{"compound": "Ca2OsRhO6", "space_group": "C2/m", "system": "at 300 K", "method": "ML-DFT (r2SCAN)", "lattice thermal conductivity κ_l in the absence of isotopic disorder [W m⁻¹ K⁻¹]": 11}
{"compound": "Ag₃ScGeO₅", "space_group": "No. 2", "system": "T = 300 K", "method": "ML-DFT (r2SCAN)", "lattice thermal conductivity κ_l in the absence of isotopic disorder [W m⁻¹ K⁻¹]": 2.6}
{"compound": "SrCrAsO₆", "space_group": "No. 149", "system": "T = 300 K", "method": "ML-r²SCAN+U", "lattice thermal conductivity κ_l in the absence of isotopic disorder [W m⁻¹ K⁻¹]": 5}
{"compound": "Ti₂SnO₆", "space_group": "No. 15", "system": "T = 300 K", "method": "ML-DFT (r2SCAN)", "lattice thermal conductivity κ_l in the absence of isotopic disorder [W m⁻¹ K⁻¹]": 6}